Machine-learning estimates, not calculations

Within ML-predicted r2SCAN+rVV10, P63/mcm Ti5Si3(0001) on P-6m2 WN(0001) is found to have a separation work of 5.9 J m-2.

orthorhombic V₂B₃(010) grown on β-Li₃Sb(100) was studied in ML-predicted r2SCAN+rVV10 (remark: this method failed a lab check: work of separation), where its separation work equals 2.13 J m-2.